Surrogate-model predictions

Formula; Functional; Remark; Work of separation W_sep [J/m2]
Co2B(211)/Bi(0001); ML-predicted r2SCAN+rVV10; -; 1.5
Ti5Te4(110)/GdGaO3(100); ML-predicted r2SCAN+rVV10; this method failed a lab check: work of separation; 0.7
V2O5(001)/KAuO2(011); ML-predicted r2SCAN+rVV10; -; 0.5
MgTi2O5(001)/Ag2O(100); ML-predicted r2SCAN+rVV10; -; 1.6
LiPd(0001)/Ta3AlC2(0001); ML-predicted r2SCAN+rVV10; -; 4.1
Ir2P(111)/hexagonal Co(10-11); ML-predicted r2SCAN+rVV10; -; 3.5
CrB(010)/PaN(111); ML-predicted r2SCAN+rVV10; -; 4.8
Ti2N(110)/KBr(100); ML-predicted r2SCAN+rVV10; this method failed a lab check: work of separation; 0.6
Yb(100)/SrZrN2(10-14); ML-predicted r2SCAN+rVV10; this method failed a lab check: work of separation; 1
RuSi(110)/CaF2(110); ML-predicted r2SCAN+rVV10; -; 0.6
Ti3SiC2(0001)/UO2F2(0001); ML-predicted r2SCAN+rVV10; this method failed a lab check: work of separation; 2.7
Be(0001)/LaSn3(100); ML-predicted r2SCAN+rVV10; -; 1.9
Hf5Ge3(0001)/BaAl2O4(0001); ML-predicted r2SCAN+rVV10; this method failed a lab check: work of separation; 1.9
R-3m HgIn(10-14) on Cmc21 Ag2GeS3(100); ML-predicted r2SCAN+rVV10; this method failed a lab check: work of separation; 0.6
P-6m2 LiPd(10-10) on Pnma SrSnO3(001); ML-predicted r2SCAN+rVV10; this method failed a lab check: work of separation; 1.8
Mo5Si3(110)/Mn2Au(110); ML-predicted r2SCAN+rVV10; -; 3.3
Ti2GaN(0001)/Ba3In2O6(001); ML-predicted r2SCAN+rVV10; this method failed a lab check: work of separation; 2.9
TiSi2(001) [Fddd]/AlTi4N3(0001); ML-predicted r2SCAN+rVV10; -; 4.5
P4/mbm V3B2(201) on P31c Ge3N4(10-10); ML-predicted r2SCAN+rVV10; this method failed a lab check: work of separation; 3
RhTe(10-10)/Gd3BiO3(100); ML-predicted r2SCAN+rVV10; this method failed a lab check: work of separation; 1.2
TiSi2(001) [Fddd]/CaAg(010); ML-predicted r2SCAN+rVV10; -; 1.6
Cr2AlC(10-10)/CuInSe2(101); ML-predicted r2SCAN+rVV10; this method failed a lab check: work of separation; 1.3
Pb(100)/WC(11-20); ML-predicted r2SCAN+rVV10; -; 2.1
HgI2(001)/CdZnTe2(100) [zincblende (110)]; ML-predicted r2SCAN+rVV10; -; 0.2
ZrSiS(001)/Nb2GaC(0001); ML-predicted r2SCAN+rVV10; -; 2.8
Fe3C(010)/NiAl(110); ML-predicted r2SCAN+rVV10; -; 3.5
Pm-3m TmAu(111) on Pm-3m LaPd3(111); ML-predicted r2SCAN+rVV10; -; 2.5
Hf2Si(001)/CuTe(001); ML-predicted r2SCAN+rVV10; -; 2.4
WC(11-20)/YSi(001); ML-predicted r2SCAN+rVV10; -; 3
NiSb2(101)/Pt3Si(110); ML-predicted r2SCAN+rVV10; -; 2
Sc5Si3(10-10)/KI(110); ML-predicted r2SCAN+rVV10; this method failed a lab check: work of separation; 0.6
YGe(111)/Nb2AlC(10-10); ML-predicted r2SCAN+rVV10; -; 1.8